Every entry in this file is a machine-learned estimate of what the listed functional would return, not a calculated or measured result. Some random noise has been added.

Within estimated r2SCAN, the impurity-modified work of separation for In(101)/fluorite-type CeO₂(111) with a sheet density of 7.9e14 O atoms per cm² between film and substrate (remark: not checked against measurements) comes to about 1.21 J m-2.
Using estimated r2SCAN, we find that the work of adhesion (energy per area to part the interface into relaxed surfaces, leaving the impurity where the energy is lower) for CuAu(101) bonded to rhombohedral oxyfluoride-type YOF(0001) with H at an areal density of 8.9 nm^-2 in between (remark: not checked against measurements) is about 0.24 J m-2.
The estimated r2SCAN functional places the interfacial work of separation for Mo(110)/Mo-terminated cubic perovskite-type SrMoO₃(001) with H at 0.67 monolayer coverage between film and substrate (remark: not checked against measurements) at 1.2 J m-2.
Property: binding energy (positive if they attract) (between neutral defects); system: N on As's site next to interstitial Zr in cubic BAs (F-43m); estimated HSE06 value: 3.25 eV.
At the estimated HSE06 level, the pairing energy (neutral defects, positive means attraction) for F on Ge's site next to interstitial Ta in zinc-blende SiGe (F-43m, an ordered alloy) is 2.9 eV.
The table lists the estimated r2SCAN interface segregation energy (referenced to the dopant inside the semiconductor, negative if the best interface site attracts it) for Pd at an interstitial site at the boundary between SiGe(100) and a film of CuGa₂ (relaxed from COD 1524302) (remark: an idealized interface) as -2.30 eV.
If estimated HSE06 is used for the C interstitial paired with Fe replacing Ga (Cᵢ–Fe_Ga) in CuAu-I ordered InGaAs₂ (ordered alloy), the resulting E_bind (> 0 is attractive) for neutral pair from neutral constituents is 2.3 eV.
In estimated r2SCAN, the best-site segregation energy (interface minus semiconductor interior) associated with an interface between LaZn₅ and Ge(100) containing Cl at an interstitial site (remark: an idealized interface) is -3.39 eV.
For reference, the estimated HSE06 defect-defect binding energy for the 1NN complex of a single Ga atom replacing Te with the Al_Te substitutional defect in 1L MoTe₂ (remark: all defects neutral) is about 0.44 eV.
